Estimates for ideal, clean interfaces

Crystal; Theory; Interfacial work of separation [J/m2]
P4/mmm FePd(001) covered by Pbam Ru5Si3(010); estimated r²SCAN+rVV10; 4.84